{"formula": "rhombohedral Ga2O3(01-12) grown on GdGaO3(110)", "xc": "ML-r2SCAN+rVV10", "remark": "this method failed a lab check", "work of separation [J/m²]": 2.04}
{"formula": "Ba(110) on KCl(001) (rock salt structure)", "xc": "ML-r2SCAN+rVV10", "remark": "this method failed a lab check", "work of separation [J/m²]": 0.21}
{"formula": "Cs3Sr3SiTe6", "sg": "Pna21", "xc": "ML-r2SCAN+rVV10", "shear modulus [GPa]": 11.6}
{"formula": "glassy 61.7HfO2–31.9SiO2–6.4Al2O3 (mol%)", "xc": "ML-r2SCAN+rVV10", "remark": "a learned potential made the glass", "Young's modulus [GPa]": 117}